Surrogate-model predictions

AuSn (10-10) [P6_3/mmc]/TaB (010) [Cmcm] interface by estimated r²SCAN+rVV10 => work of separation 3.25 J/m2
YbIn (110) [Pm-3m]/VH2 (111) [Fm-3m] interface by estimated r²SCAN+rVV10 => work of separation 1.88 J/m2
B (10-11) [R-3m]/ZnTiO3 (0001) [R-3] interface by estimated r²SCAN+rVV10 => work of separation 3.09 J/m2
P-31m Ta2N(0001) on Pm-3m NdZn(110) by estimated r²SCAN+rVV10 => work of separation 3.39 J/m2